# Learned estimates of DFT results for materials that may not exist

ML-r2SCAN with HSE06 band edges run on LaPS in Pnma, La vacancy, in the growth that favours it most (remark: further charges may be stable) finished: E_form (EF at midgap) = 2.8 eV
an ML model of the study of a defect (r2SCAN, against HSE06's band edges) run on ZnBeO2 in Pna21, interstitial H (remark: further charges may be stable) finished: defect formation energy (DFE) with EF at the center of the band gap, under defect-favoring growth conditions = 1.3 eV
ML-r2SCAN with HSE06 band edges run on Ba5Ti4Sn6O25 in P1, O vacancy, in the growth that favours it most (remark: further charges may be stable) finished: E_form (EF at midgap) = -0.4 eV
ML-r2SCAN with HSE06 band edges run on Sr3Ga2O6 in No. 139, Sm_Sr, optimal growth conditions for forming the defect (remark: further charges may be stable) finished: E_form (EF at midgap) = -1.1 eV
ML-r2SCAN with HSE06 band edges run on Na3LiNiSn4O12 in No. 10, N_O, optimal growth conditions for forming the defect (remark: further charges may be stable) finished: E_form (EF at midgap) = 4.3 eV
ML-r2SCAN+rVV10 with HSE06 band edges run on CaGeTe2 in No. 6, Mg_Te, optimal growth conditions for forming the defect (remark: further charges may be stable) finished: E_form (EF at midgap) = 2.9 eV
an ML model of the study of a defect (r2SCAN, against HSE06's band edges, with one trapped carrier's self-interaction removed) run on SrZnS2 in P-4m2, Rh on Sr's site (remark: further charges may be stable) finished: defect formation energy (DFE) with EF at the center of the band gap, under defect-favoring growth conditions = 1.4 eV
ML-r2SCAN+rVV10 with HSE06 band edges run on ordered Mg0.2Cd0.8S in No. 82, Dy_Cd, optimal growth conditions for forming the defect (remark: further charges may be stable) finished: E_form (EF at midgap) = 0.4 eV
ML-r2SCAN with HSE06 band edges run on MgCl2 (magnesium chloride) in No. 136, H_i, optimal growth conditions for forming the defect (remark: further charges may be stable) finished: E_form (EF at midgap) = 2.5 eV
ML-r2SCAN with HSE06 band edges run on BeSiAsP in Cc, Au on Be's site, in the growth that favours it most (remark: further charges may be stable) finished: E_form (EF at midgap) = 1.6 eV
an ML model of the study of a defect (r2SCAN+rVV10, against HSE06's band edges) run on Ag2HgGeSeS3 in Cm, interstitial H (remark: further charges may be stable) finished: defect formation energy (DFE) with EF at the center of the band gap, under defect-favoring growth conditions = 0.9 eV
an ML model of the study of a defect (r2SCAN+rVV10, against HSE06's band edges) run on AlSi2AsTe6 in R3, interstitial In (remark: further charges may be stable) finished: defect formation energy (DFE) with EF at the center of the band gap, under defect-favoring growth conditions = 1.8 eV
an ML model of the study of a defect (r2SCAN+rVV10, against HSE06's band edges) run on LiAg2P3S9 in No. 12, C_P (remark: further charges may be stable) finished: defect formation energy (DFE) with EF at the center of the band gap, under defect-favoring growth conditions = 1.1 eV
an ML model of the study of a defect (r2SCAN, against HSE06's band edges) run on CuI (copper(I) iodide) in No. 62, H_i (remark: further charges may be stable) finished: defect formation energy (DFE) with EF at the center of the band gap, under defect-favoring growth conditions = 1.4 eV
ML-r2SCAN+rVV10 with HSE06 band edges run on Mg2TeSe in Cm, interstitial Te, in the growth that favours it most (remark: further charges may be stable) finished: E_form (EF at midgap) = 2.0 eV
ML-r2SCAN with HSE06 band edges run on B6As in R-3m, W on As's site, in the growth that favours it most (remark: further charges may be stable) finished: E_form (EF at midgap) = 3.2 eV
ML-r2SCAN with HSE06 band edges run on KNaLaNbO5 in No. 129, Ti_Nb, optimal growth conditions for forming the defect (remark: further charges may be stable) finished: E_form (EF at midgap) = -0.8 eV
an ML model of the study of a defect (r2SCAN, against HSE06's band edges) run on Mg2InSbN4 in No. 31, Cu_In (remark: further charges may be stable) finished: defect formation energy (DFE) with EF at the center of the band gap, under defect-favoring growth conditions = 3.0 eV
ML-r2SCAN with HSE06 band edges run on ZnSnAsP in No. 24, Ru_Sn, optimal growth conditions for forming the defect (remark: further charges may be stable) finished: E_form (EF at midgap) = 2.4 eV
an ML model of the study of a defect (r2SCAN+rVV10, against HSE06's band edges) run on ScSbS3 in No. 160, H_i (remark: further charges may be stable) finished: defect formation energy (DFE) with EF at the center of the band gap, under defect-favoring growth conditions = 1.3 eV
ML-r2SCAN with HSE06 band edges run on Ga2Si2O7 in No. 12, Si_Ga, optimal growth conditions for forming the defect (remark: further charges may be stable) finished: E_form (EF at midgap) = 0.4 eV
an ML model of the study of a defect (r2SCAN, against HSE06's band edges) run on Ag4TiTe4 in P-43m, interstitial H (remark: further charges may be stable) finished: defect formation energy (DFE) with EF at the center of the band gap, under defect-favoring growth conditions = 1.6 eV
ML-r2SCAN with HSE06 band edges run on CaAgSb in No. 62, Na_i, optimal growth conditions for forming the defect (remark: further charges may be stable) finished: E_form (EF at midgap) = 2.3 eV
ML-r2SCAN with HSE06 band edges run on ZnGa2SiAs4 in I-42m, Al on Si's site, in the growth that favours it most (remark: further charges may be stable) finished: E_form (EF at midgap) = -0.3 eV